Approximate values from a learned model for possibly hypothetical materials (not calculations)

FeTaNb2Se10 [Pm] by ML-r2SCAN+rVV10 -> intraband plasma frequency 1.55 eV
FeRuRh [I4mm] by ML-r2SCAN -> intraband plasma frequency 4.46 eV
Y8Ni2Pt [No. 12] by ML-r2SCAN -> intraband plasma frequency 1.98 eV
Cd2Ga4Cu3Ni15 [No. 186] by ML-r2SCAN -> intraband plasma frequency 3.07 eV
ScHf2O6 [No. 189] by ML-r2SCAN -> intraband plasma frequency 1.99 eV
HgCd2 [No. 139] by ML-r2SCAN -> intraband plasma frequency 8.29 eV
Pd2InSe4 [No. 88] by ML-r2SCAN -> intraband plasma frequency 2.54 eV
Sr8Ti7Al7Si3Ir14W5 [No. 12] by ML-r2SCAN -> intraband plasma frequency 1.86 eV
Hf5Al5FeAu [No. 123] by ML-r2SCAN -> intraband plasma frequency 3.04 eV
SrIr2As2 [No. 129] by ML-r2SCAN -> intraband plasma frequency 3.83 eV
Hf6MnS2 [No. 189] by ML-r2SCAN -> intraband plasma frequency 2.69 eV
BaAg3 [No. 59] by ML-r2SCAN -> intraband plasma frequency 4.16 eV
Y6InGa2 [No. 193] by ML-r2SCAN -> intraband plasma frequency 1.68 eV
Ba2Pd5Al5 [No. 38] by ML-r2SCAN, from the Fermi surface -> mean free-carrier plasma frequency ωpl 3.08 eV
PrCo2Al8 [No. 55] by ML-r2SCAN -> intraband plasma frequency 2.64 eV
Sc2CoNiRuSi [No. 160] by ML-r2SCAN -> intraband plasma frequency 2.82 eV
Ni4Cu3Si [No. 139] by ML-r2SCAN -> intraband plasma frequency 4.98 eV
LaPtIn4 [No. 63] by ML-r2SCAN -> intraband plasma frequency 4.09 eV
Mg6Fe3NiGe6 [No. 75] by ML-r2SCAN -> intraband plasma frequency 2.18 eV
Sr6Mg2Al10AgAu11 [No. 63] by ML-r2SCAN -> intraband plasma frequency 3.70 eV
AgIn2Ga5 [No. 11] by ML-r2SCAN -> intraband plasma frequency 6.48 eV
V12Fe3Ni [No. 47] by ML-r2SCAN -> intraband plasma frequency 3.01 eV
TmAlCo [Cmcm] by ML-r2SCAN -> intraband plasma frequency 3.04 eV
Y2AuGe2 [No. 127] by ML-r2SCAN -> intraband plasma frequency 3.37 eV